Q: What does ML-DFT (r2SCAN) give for ZrTaGePd3Ru2 (space group P-1)?
A: The incompressibility is 207 GPa.

Task: estimate the ML-r2SCAN+rVV10 with HSE06 band edges result for the CsO(011)/YCrO3(001) heterojunction.
Answer: valence band discontinuity ΔE_v (positive if higher in CsO) 2.17 eV

Q: What does ML-hybrid DFT (HSE06) give for a F vacancy defect (Vac_F) in rhombohedral SrSnF6 (space group #148) (remark: further charges may be stable)?
A: The (0/-1) level relative to the valence band maximum is 6.01 eV.

Task: estimate the ML-r2SCAN+rVV10 result for melt-quenched amorphous Hf0.52Si0.25Al0.23O1.19N0.46 (remark: a learned potential made the glass).
Answer: formation energy E_f -2.82 eV/atom